Surrogate-model predictions

Formula; Case; Functional; Pairing energy (Ti(Si)× + Niᵢ× -> (Ti(Si)–Niᵢ)×, positive = bound) [eV]
4H-silicon carbide; Ni interstitial defect adjacent to a Ti dopant on a Si site; ML-predicted HSE; 0.55